Surrogate-model predictions for materials that may not exist:

| formula | symmetry | system | theory | ionization potential [eV] |
|---|---|---|---|---|
| Ag2SiO3 | Aem2 | (010) surface | ML-r2SCAN | 5.97 |
| Y3LiTe5 | Pbam | (010) surface | ML-r2SCAN | 5.23 |
| Sr14SnGe3S6 | Pmn21 | (010) surface | ML-r2SCAN+rVV10 | 2.60 |
| Ce$_2$TeO$_2$ (101) surface | Pnma | - | ML-r2SCAN | 2.88 |
| Ni2GaAlS5 | C2/m | (110) surface | ML-r2SCAN+rVV10 | 5.84 |
| In$_3$SiCP$_3$ (120) surface | Pmn2$_1$ | - | ML-r2SCAN+rVV10 | 5.23 |
| CeZr2N4 | Pnma | (001) surface | ML-r2SCAN+rVV10 | 4.70 |
| vanadium sulfide V$_2$S$_5$ | C2/m | (100) face | ML-r2SCAN+rVV10 | 5.66 |